These calculated values have been blurred a little, so none is exact

| Formula | Symmetry | System | Functional | Remark | Result |
|---|---|---|---|---|---|
| InGaZnO4 | P2/m | W on In's site next to interstitial F, an ordered alloy | approximate HSE06 | W_In(+3) may not be converged; F_i can rearrange into a lower defect | binding energy of the +2 complex 1.71 eV |
| β-Si3N4 | P63/m | Si_N-Si_N complex | approximate HSE06 | - | binding energy associated with Si_N(-1) + Si_N(+1) → Si_N–Si_N(0) 3.63 eV |
| HfZrO4 | Pc | Sc substituting for Hf adjacent to one Ta atom in place of a host Hf atom, an ordered alloy | approximate HSE06 | some electrons of Sc_Hf–Ta_Hf(-4) may be the host's own; some electrons of Sc_Hf–Ta_Hf(-5) may be the host's own | transition level above valence band (-4/-5) 5.1 eV |
| hafnon, HfSiO4 | - | substitutional F on the O sublattice beside a F atom occupying an O site | approximate HSE06 | some electrons of F_O–F_O(-4) may be the host's own; the host may rearrange around F_O(-1) | fixed-charge binding energy for F_O(-1) + F_O(-1) + 2 e⁻ → F_O–F_O(-4) 0.6 eV |